Machine-learning estimates, not calculations

* tetragonal Mo3B2(100)/tetragonal TiAlN2(001) [rock salt (100)] junction: ML-predicted r²SCAN+rVV10 work of separation (WoS) 3.08 J m⁻²
* La(001) on Ru-ended RuSi(111) (caesium chloride structure): ML-predicted r²SCAN+rVV10 (remark: this method has passed no lab check, and failed one on pairs that react) interfacial cleavage energy 3.75 J m⁻²
* Pm-3m VTc(110) on Im-3m Cr(110): ML-predicted r²SCAN+rVV10 work of separation (WoS) 5.7 J m⁻²
* rhombohedral KLaO2(0001)/cubic BP(111)B junction: ML-predicted r²SCAN+rVV10 work of separation (WoS) 0.65 J m⁻²
* cubic Ca3PN(110)/tetragonal CuGaS2(101) junction: ML-predicted r²SCAN+rVV10 work of separation (WoS) 1 J m⁻²
* cubic ZrW2(110)/cubic Rb2S(110) junction: ML-predicted r²SCAN+rVV10 (remark: this method failed a lab check: work of separation) work of separation (WoS) 1.32 J m⁻²
* cubic Mo(110)/tetragonal NbGa3(112) junction: ML-predicted r²SCAN+rVV10 work of separation (WoS) 4.39 J m⁻²
* cubic Ir2P(111)/cubic KBr(100) junction: ML-predicted r²SCAN+rVV10 (remark: this method failed a lab check: work of separation) work of separation (WoS) 0.44 J m⁻²